Predictions of a model fitted to DFT for possibly hypothetical materials.

formula; symmetry; system; method; remark; result
(3 1 1) intermetallic Sc2NiPd surface; Fm-3m, No. 225; -; ML-r2SCAN; -; workfunction 3.34 eV
Mg2Er on AlN(0001); -; -; ML-r2SCAN; -; energy per unit interface area 1.08 J m-2
non-crystalline Sb13Te60Se27 (at.%); -; -; ML-r²SCAN+D3; a learned potential made the glass; energy of formation (E_form) 0.04 eV/atom
BaCuScTe2S; Cmcm, No. 63; Y_Ba, Δμ at the growth limit of lowest defect ΔHf; ML-r²SCAN+rVV10 with HSE06 band edges; further charges may be stable; formation energy with the Fermi level at midgap 1.02 eV
potassium lutetium selenide KLuSe2; R-3m, No. 166; (0001) surface, from the bulk band edges; ML-HSE06; -; IP 2.04 eV
NaLi2Br3F12; P63mc, No. 186; -; ML-DD-RSH-CAM with spin-orbit coupling; -; estimated band-gap energy 8.27 eV
non-crystalline Hf13B87 (at.%); -; -; ML-r2SCAN; a learned potential made the glass; formation energy relative to the pure elements -0.23 eV/atom
monolayer BiOI on As(0001); -; -; ML-r²SCAN+rVV10; -; work of adhesion W_adh for rigid separation 0.23 J m-2
titanium carbide Ti6C5; C2/m, No. 12; -; ML-PBEsol; -; room-temperature resistivity 15.6 micro-ohm cm
Cu4Si7Pt5Rh6; C2/m, No. 12; -; ML-r2SCAN; -; formation enthalpy -0.62 eV/atom
intermetallic Rh3Zn2Cu; P4/mmm, No. 123; -; ML-r2SCAN; -; formation enthalpy -0.25 eV/atom
a-W44Mo33B23 (at.%); -; -; ML-r2SCAN; a learned potential made the glass; mass per unit volume 13.92 g/cc